Approximate values from a learned model for materials that may not exist:

ML-HSE06 + SOC gives the GaP$_{0.625}$As$_{0.375}$/In$_{0.3125}$Al$_{0.1875}$Ga$_{0.5}$P heterojunction on GaP(110) (remark: this method failed a lab check) a conduction band offset ΔE$_c$ (positive if lower in GaAs$_{0.375}$P$_{0.625}$) of -0.25 eV.
ML-HSE06 + SOC predicts that the Mg$_{0.6875}$Hg$_{0.3125}$Te/Mg$_{0.625}$Cd$_{0.375}$Te heterojunction on CdTe(001) (remark: this method failed a lab check) has a conduction band offset ΔE$_c$ (positive if lower in Hg$_{0.3125}$Mg$_{0.6875}$Te) of 0.48 eV.
ML-HSE06 + SOC predicts that the In$_{0.75}$Ga$_{0.25}$As$_{0.8125}$Sb$_{0.1875}$/AlSb$_{0.4375}$As$_{0.5625}$ heterojunction on InAs$_{0.875}$P$_{0.125}$(001) (remark: this method failed a lab check) has a conduction band offset ΔE$_c$ (positive if lower in In$_{0.75}$Ga$_{0.25}$As$_{0.8125}$Sb$_{0.1875}$) of 0.95 eV.
ML-HSE06 + SOC predicts that the Ga$_{0.375}$Al$_{0.625}$As/Ga$_{0.125}$Al$_{0.875}$As heterojunction on GaAs$_{0.75}$P$_{0.25}$(001) (remark: this method failed a lab check) has a conduction band offset ΔE$_c$ (positive if lower in Al$_{0.625}$Ga$_{0.375}$As) of -0.15 eV.
ML-HSE06 + SOC predicts that Al0.6875Ga0.3125Sb/Al0.5Ga0.5As0.625Sb0.375 on GaAs(001) (remark: this method failed a lab check) has a conduction band offset ΔE$_c$ (positive if lower in Al$_{0.6875}$Ga$_{0.3125}$Sb) of 0.30 eV.
ML-HSE06 + SOC gives the Al$_{0.875}$Ga$_{0.125}$As$_{0.1875}$Sb$_{0.8125}$/Al$_{0.4375}$In$_{0.5625}$As heterojunction on GaSb(110) (remark: this method failed a lab check) a conduction band offset ΔE$_c$ (positive if lower in Al$_{0.875}$Ga$_{0.125}$As$_{0.1875}$Sb$_{0.8125}$) of -1.01 eV.
ML-HSE06 + SOC predicts that Al0.0625Ga0.9375As0.5625Sb0.4375/In0.125Al0.875As0.6875Sb0.3125 on GaAs0.9375P0.0625(001) (remark: this method failed a lab check) has a conduction band offset ΔE$_c$ (positive if lower in Al$_{0.0625}$Ga$_{0.9375}$As$_{0.5625}$Sb$_{0.4375}$) of -0.19 eV.
ML-HSE06 + SOC predicts that In0.5Al0.375Ga0.125As/GaSb on GaSb(001) (remark: this method failed a lab check) has a conduction band offset ΔE$_c$ (positive if lower in In$_{0.5}$Al$_{0.375}$Ga$_{0.125}$As) of 0.47 eV.
ML-HSE06 + SOC gives In0.9375Ga0.0625As/In0.4375Al0.5625As0.6875Sb0.3125 on In0.125Al0.875Sb(001) (remark: this method failed a lab check) a conduction band offset ΔE$_c$ (positive if lower in In$_{0.9375}$Ga$_{0.0625}$As) of 0.79 eV.
ML-HSE06 + SOC predicts that CdTe/Zn0.0625Mg0.9375Te on InSb(001) (remark: this method failed a lab check) has a conduction band offset ΔE$_c$ (positive if lower in CdTe) of 0.94 eV.
ML-HSE06 + SOC gives In0.125Al0.6875Ga0.1875N/AlN on GaN(0001) (remark: this method failed a lab check) a conduction band offset ΔE$_c$ (positive if lower in In$_{0.125}$Al$_{0.6875}$Ga$_{0.1875}$N) of 1.02 eV.
ML-HSE06 + SOC predicts that the AlSb$_{0.375}$As$_{0.625}$/GaAs heterojunction on GaAs(001) (remark: this method failed a lab check) has a conduction band offset ΔE$_c$ (positive if lower in AlAs$_{0.625}$Sb$_{0.375}$) of -0.03 eV.